# ML estimates (not simulated directly)

compound  space group  case  method  remark  (0/+1) CTL above the VBM [eV]
ordered BeSe0.8S0.2  R3m  antisite sulfur on the beryllium sublattice  ML-r²SCAN with HSE06 band edges  further charges may be stable  0.61
BaHfN2  P4/nmm  Nb on Hf's site  ML-DD-RSH-CAM  further charges may be stable  2.27
Lu3BO6  Cmc21  lutetium self-interstitial  ML-r²SCAN with HSE06 band edges  further charges may be stable  5.26
CaMg2P2  P-3m1  P vacancy  ML-r²SCAN+rVV10 with HSE06 band edges  further charges may be stable  2.02
NaAlS2  I-42d  silicon incorporated on the aluminum sublattice  ML-hybrid DFT (HSE06)  further charges may be stable  3.51
Y3O4Cl  Cmcm  oxygen-site vacancy  ML-r²SCAN with HSE06 band edges  further charges may be stable  4.37
Sr2InAlSe5  Cmc21  antisite aluminum on the indium sublattice  ML-r²SCAN+rVV10 with HSE06 band edges  further charges may be stable  0.19
Rb5AuO2Se  P4/mmm  samarium incorporated on the gold sublattice  ML-DD-RSH-CAM  further charges may be stable; 4f levels left out  2.91
Ca2(Te2O5)(TeO3)  P-1  calcium self-interstitial  ML-r²SCAN with HSE06 band edges  further charges may be stable  2.82
LaAgSnTe3  P1  Cl on Te's site  ML-hybrid DFT (HSE06)  further charges may be stable  1.20
As2Ru7W14Se31  R-3m  Br on Se's site  ML-hybrid DFT (HSE06)  further charges may be stable  0.96
MoO2Cl2 (dichlorodioxomolybdenum(VI))  Pmc21  antisite chlorine on the oxygen sublattice  ML-hybrid DFT (HSE06)  further charges may be stable  1.95
gurimite (barium orthovanadate)  -  lanthanum incorporated on the barium sublattice  ML-r²SCAN with HSE06 band edges  further charges may be stable  4.33
Cs3AgSe2  R-3c  selenium-site vacancy  ML-hybrid DFT (HSE06)  further charges may be stable  1.39
BaPdIrO6  P312  Pd vacancy  ML-r²SCAN with HSE06 band edges  further charges may be stable  0.95
FeSc3O6  Pcca  O vacancy  ML-r²SCAN with HSE06 band edges  further charges may be stable  2.98
BaGe7P10  P1  barium self-interstitial  ML-r²SCAN with HSE06 band edges  further charges may be stable  1.17
Cd3BeSe4  I-42m  cadmium self-interstitial  ML-r²SCAN+rVV10 with HSE06 band edges  further charges may be stable  1.92
LaBiCu2O2Se2  P4mm  carbon incorporated on the oxygen sublattice  ML-DD-RSH-CAM  further charges may be stable  0.54
Na4WSe4S  P21/c  fluorine incorporated on the sulfur sublattice  ML-r²SCAN+rVV10 with HSE06 band edges  further charges may be stable  1.25
Bi6WO12  R-3  fluorine incorporated on the oxygen sublattice  ML-hybrid DFT (HSE06)  further charges may be stable  2.96
SrLu2O4 (strontium lutetium oxide)  P21/c  zirconium incorporated on the lutetium sublattice  ML-DD-RSH-CAM  further charges may be stable  6.22
Na4GeO4 (sodium orthogermanate)  P-1  neodymium incorporated on the germanium sublattice  ML-r²SCAN with HSE06 band edges  further charges may be stable; 4f levels left out  1.29
KLaTe2  R-3m  zirconium incorporated on the lanthanum sublattice  ML-DD-RSH-CAM  further charges may be stable  1.91